# Estimates from a network trained on simulations for possibly hypothetical materials

Ni4In7TlSe16 in I-4, No. 82 / ML-DFT (r2SCAN) / high-frequency dielectric constant ε_∞ (r2SCAN): 9.6
C8H5NO4 in Pna21 / ML-DFT (r2SCAN) / high-frequency dielectric constant ε_∞ (r2SCAN): 3.12
GaGe2Si4As in I-4, No. 82 / ML-hybrid DFT (HSE06) / high-frequency dielectric constant: 12.3
Sr3AsP in Pnma, No. 62 / ML-r2SCAN and r2SCAN+rVV10 / high-frequency dielectric constant: 6.96
Sm2Tc2O7 in P-1 / ML-hybrid DFT (HSE06) / high-frequency dielectric constant: 5.61
CrScF5 in C2/c, No. 15 / ML-r2SCAN+U and HSE06 / high-frequency dielectric constant: 2.17
NbBaCsS4 in P21/m, No. 11 / ML-r2SCANh / high-frequency dielectric constant: 3.97
YNaO3 in Pbcm / ML-HSE06, on the structure from r2SCAN / ε_∞ (HSE06): 3.03